A fitted model's guesses for real and hypothetical materials (not calculations).

At the ML-DD-RSH-CAM level, a native strontium interstitial in Sr4AlRuO8 (space group Cmmm, No. 65) (remark: further charges may be stable) shows a transition level above valence band (+1/0) of 3.40 eV. At the ML-HSE06 hybrid DFT level, a copper vacancy defect in CuGa35N36 (space group P3m1, No. 156) (remark: further charges may be stable) shows a transition level above valence band (+1/0) of 0.69 eV. At the ML-DD-RSH-CAM level, cerium replacing palladium in palladium thiophosphate (space group P-3m1, No. 164) (remark: further charges may be stable) shows a transition level above valence band (+1/0) of 2.50 eV. At the ML-r²SCAN+rVV10 with HSE06 band edges level, Cl on Se's site in CsAs2Se3 (space group Pnma) (remark: further charges may be stable) shows a transition level above valence band (+1/0) of 1.24 eV. At the ML-r²SCAN+rVV10 with HSE06 band edges level, silver replacing boron in boron thiophosphate (space group I222, No. 23) (remark: further charges may be stable) shows a transition level above valence band (+1/0) of 0.45 eV. At the ML-HSE06 hybrid DFT level, P vacancy in InGaP2 (space group P-4m2) (remark: further charges may be stable) shows a transition level above valence band (+1/0) of 1.18 eV. At the ML-HSE06 hybrid DFT level, interstitial Si in SiGeSeO3 (space group P4/ncc) (remark: further charges may be stable) shows a transition level above valence band (+1/0) of 2.38 eV. At the ML-HSE06 hybrid DFT level, fluorine replacing oxygen in Ba3Nb2O2(PO4)4 (space group P-1, No. 2) (remark: further charges may be stable) shows a transition level above valence band (+1/0) of 3.57 eV.